Estimates for ideal, clean interfaces

At the ML-predicted r2SCAN+rVV10 level, Sn (110) on top of Ta3B2 (110) shows a work of separation of 3.14 J/m².
According to ML-predicted r2SCAN+rVV10, I4/mmm In(110) on P2/c GdTaO4(001) (remark: this method failed a lab check: work of separation) has a work of separation of 0.46 J/m².
According to ML-predicted r2SCAN+rVV10, P6/mmm LaCu2(10-11) on Pnma PdGe(101) has a work of separation of 2.42 J/m².
According to ML-predicted r2SCAN+rVV10, TiRe (100) on top of KrF2 (112) (remark: this method failed a lab check: work of separation) has a work of separation of 6.81 J/m².
At the ML-predicted r2SCAN+rVV10 level, Cu (111) on top of Ni3Se2 (10-11) shows a work of separation of 1.79 J/m².
At the ML-predicted r2SCAN+rVV10 level, Ti5Si4 (001) on top of V3S (110) shows a work of separation of 3.25 J/m².
At the ML-predicted r2SCAN+rVV10 level, Ta2GaC (0001) on top of TmAu (110) shows a work of separation of 3.47 J/m².
According to ML-predicted r2SCAN+rVV10, Fdd2 Y3Ge5(001) on Pm-3m PrHg(110) has a work of separation of 1.76 J/m².
At the ML-predicted r2SCAN+rVV10 level, Cu (111) on top of V3Si (110) shows a work of separation of 3.95 J/m².
According to ML-predicted r2SCAN+rVV10, SrSb2O6 (10-11) on top of t-HfO2 (100) has a work of separation of 1.88 J/m².
At the ML-predicted r2SCAN+rVV10 level, the Zn (0001)/Li2SiO3 (100) interface (remark: this method failed a lab check: a work of adhesion's change between two substrates) shows a work of separation of 0.48 J/m².
At the ML-predicted r2SCAN+rVV10 level, TiAl3 (001) on top of RbLaS2 (10-14) (remark: this method failed a lab check: work of separation) shows a work of separation of 0.84 J/m².
According to ML-predicted r2SCAN+rVV10, Pnma HfSi(210) on R-3c NdAlO3(01-12) (remark: this method failed a lab check: work of separation) has a work of separation of 1.65 J/m².
At the ML-predicted r2SCAN+rVV10 level, Na(110) on ZrSiO4(100) (zircon structure) (remark: this method failed a lab check: a work of adhesion's change between two substrates) shows a work of separation of 0.72 J/m².
According to ML-predicted r2SCAN+rVV10, RbSmO2 (0001) on top of SrIn2P2 (0001) has a work of separation of 0.46 J/m².
According to ML-predicted r2SCAN+rVV10, Au (100) on top of Ba5Sb4 (100) (remark: this method failed a lab check: work of separation) has a work of separation of 1.88 J/m².
According to ML-predicted r2SCAN+rVV10, SrCaSi (001) on top of SnNb2O6 (100) has a work of separation of 1.54 J/m².
At the ML-predicted r2SCAN+rVV10 level, Fd-3m LaRh2(111) on P63/mmc Tl(10-11) shows a work of separation of 1.97 J/m².
According to ML-predicted r2SCAN+rVV10, ErMg (110) on top of LaCu2 (10-11) has a work of separation of 2.15 J/m².
At the ML-predicted r2SCAN+rVV10 level, Ni (111) on top of Pt2Te3 (0001) shows a work of separation of 1.84 J/m².
According to ML-predicted r2SCAN+rVV10, TiN (100) on top of V (111) has a work of separation of 3.82 J/m².
At the ML-predicted r2SCAN+rVV10 level, Pt (111) on top of Sc2Se3 (001) (remark: this method failed a lab check: work of separation) shows a work of separation of 1.65 J/m².
At the ML-predicted r2SCAN+rVV10 level, Ni (100) on top of SrP (10-10) (remark: this method failed a lab check: work of separation) shows a work of separation of 2.69 J/m².
According to ML-predicted r2SCAN+rVV10, Cmce Ga(111) on Pnma IrGe(001) has a work of separation of 2.22 J/m².